* Pd$_7$PtGa$_2$Mg$_2$(111) (Pmm2, No. 25): ML-r2SCAN+rVV10 surface energy γ 1.84 J/m²
* Fr$_2$KYbCl$_6$ (Fm$\bar{3}$m, No. 225): ML-r2SCAN+rVV10 hole effective mass m$_h$* 5.4 m_0
* a-Ta$_{21}$Ge$_8$Se$_{64}$S$_7$ (at.%): ML-r2SCAN+D3 (remark: a learned potential made the glass) energy of formation per atom -0.58 eV atom⁻¹
* SrCu$_3$Ti$_4$O$_{12}$ (Im$\bar{3}$, No. 204): ML-r2SCAN and HSE06 static dielectric constant ε$_0$ 139
* Ac$_3$Al$_2$O$_{12}$ (P$\bar{3}$m1, No. 164): ML-r2SCAN+rVV10 K$_0$ 112 GPa
* amorphous As29Si5Se48Te18: an ML model of a learned potential ρ$_{mass}$ 4.39 g cm⁻³
* CaY$_2$Ge$_3$O$_{10}$ (P$\bar{1}$, No. 2), germanium vacancy: ML-r2SCAN with HSE06 band edges (remark: further charges may be stable) (+1/0) defect level above the top of the valence band 1.85 eV
* Sc$_2$In$_2$O(10$\bar{1}$7) (R$\bar{3}$m, No. 166): ML-r2SCAN meta-GGA surface energy γ 0.82 J/m²
* langbeinite-type K$_2$Zn$_2$Be$_3$F$_{12}$: ML-r2SCAN meta-GGA CBM effective mass 0.62 m_0
* film of monoclinic Li$_3$TaO$_4$(20$\bar{1}$) on cubic SrF$_2$(111): ML-r2SCAN+rVV10 with HSE06 band edges valence band discontinuity ΔE$_v$ (positive if higher in the film) 2.43 eV
* film of cubic MgS(100) on tetragonal Zr$_3$GeO$_8$(101): ML-r2SCAN+rVV10 with HSE06 band edges valence band discontinuity ΔE$_v$ (positive if higher in the film) 2.02 eV
* In$_{0.5}$Al$_{0.4375}$Ga$_{0.0625}$As/In$_x$Al$_{1-x}$As (x = 0.375) heterojunction on InP(001): ML-HSE06 + SOC (remark: this method failed a lab check) valence band discontinuity ΔE$_v$ (positive if higher in the first layer) 0.05 eV
* monolayer phosphorene on Cd(0001): ML-r2SCAN+rVV10 with HSE06 band edges (remark: this method failed a lab check) n-type Schottky barrier height 0.28 eV
* Tl$_2$AgInSb$_2$Te$_2$Se$_4$ (P$\bar{3}$m1, No. 164): ML-r2SCAN meta-GGA (remark: without LO-TO splitting) highest phonon wavenumber at q = 0 (without LO–TO splitting) 181 cm-1
* SrNi2As2 (I4/mmm): ML-r2SCAN meta-GGA shear modulus 34.6 GPa
* Zr18Zn12Hg5Mo5 (Amm2): ML-r2SCAN meta-GGA formation energy from the elements -0.23 eV atom⁻¹
* monolayer BiOCl on Nb(110): ML-r2SCAN+rVV10 with HSE06 band edges (remark: this method failed a lab check) n-type Schottky barrier height -0.45 eV
* HgBa$_2$F$_6$ (P$\bar{3}$1m, No. 162): ML-r2SCAN meta-GGA K$_0$ 64 GPa
* hexagonal BCuPd$_{3}$Sr (P6/mmm): ML-r2SCAN meta-GGA predicted bandgap 0.00 eV
* Ti$_5$Ag$_3$Ge$_3$C (I$\bar{4}$2m, No. 121): ML-r2SCAN, quasi-harmonic to first order mean linear thermal expansion coefficient at room temperature from r2SCAN 11.0 ppm/°C
* NaNpS$_2$ (R$\bar{3}$m, No. 166): ML-r2SCAN+rVV10 isotopically pure average lattice thermal conductivity at room temperature (r2SCAN, BTE) 4.6 W m-1 K-1
* K$_2$GeAuN$_{24}$ (C2/c, No. 15): ML-r2SCAN and r2SCAN+rVV10 static dielectric constant ε$_0$ 5.94
* SnSe (P6$_3$mc, No. 186): ML-r2SCAN+rVV10 predicted bandgap 0.05 eV
* CoAl(110) on a V-terminated VB$_2$(0001) (aluminium diboride type) substrate: ML-r2SCAN+rVV10 (remark: this method failed a lab check) work of separation W$_{sep}$ 4.97 J/m²